Q: What does ML-r2SCAN give for Mn6Ru16P7 (Fm-3m)?
A: The crystallographic density Dx is 9.1 g/cm³.

Task: estimate the ML-r²SCAN+U result for Ni11O12 (P3112).
Answer: crystallographic density Dx 6.54 g/cm³

Q: What does ML-r2SCAN give for Rb3InI4O12 (R3m)?
A: The crystallographic density Dx is 4.91 g/cm³.

Q: What does ML-r2SCAN give for Y3RhZn2 (P2/m)?
A: The crystallographic density Dx is 6.38 g/cm³.